Formula & Space group & Case & Theory & Remark & Result \\
\hline
L12 Rh$_{3}$V & - & - & ML-r²SCAN & - & average linear thermal expansion coefficient at 300 K 8.6 ppm/°C \\
rhombohedral Bi$_{2}$Se$_{3}$(0001) covered by hexagonal Ho(0001) & - & - & ML-r2SCAN+rVV10 with HSE06 band edges & this method failed a lab check; 4f levels left out & barrier height Φ$_{Bn}$ -0.57 eV \\
ScPtRh2 & P63/m & - & ML-r²SCAN & - & average linear thermal expansion coefficient at 300 K 9.1 ppm/°C \\
cubic PbS(110) covered by rhombohedral MnTiO$_{3}$(01-12) & - & - & ML-r2SCAN+rVV10 & this method failed a lab check & interfacial work of separation 0.71 J m⁻² \\
stack with a mixed oxide of aluminum (50%) and lutetium (50%) between amorphous SiO$_{2}$ and amorphous HfO$_{2}$ & - & - & ML-r²SCAN & a learned potential made the glass; this method failed a lab check; the HfO2 is largely crystalline & shift in threshold voltage -0.091 V \\
C$_{12}$H$_{14}$Cl$_{2}$N$_{2}$Eu & P2$_{1}$/c & - & ML-r2SCAN+rVV10 & - & electron effective mass m* 7.4 m₀ \\
Al$_{2}$Ru$_{3}$Ge$_{3}$ & P-1 & $\mathrm{Al_{Ge}}$ & ML-HSE06 & further charges may be stable & (0/1-) acceptor level above the valence band 0.01 eV \\
SiC(100) [F-43m] covered by cubic CoSi(110), fit 2 & - & - & ML-r2SCAN+rVV10 with HSE06 band edges & this method failed a lab check & barrier height Φ$_{Bn}$ 0.57 eV \\
AlSi$_{2}$O$_{5}$F & P-1 & - & ML-r²SCAN & - & bulk modulus B$_{0}$ 85 GPa \\
Cd$_{2}$CaBr$_{6}$ & C2/m & - & ML-r2SCAN+rVV10 & - & effective hole mass 1.79 m₀ \\
SrCoNiSi2 & I-4m2 & - & ML-r²SCAN & - & estimated electronic band gap 0.00 eV \\
1L MoSe$_{2}$ contacted by Y(10-10) & - & - & ML-r2SCAN+rVV10 with HSE06 band edges & this method failed a lab check & barrier height Φ$_{Bn}$ 0.83 eV \\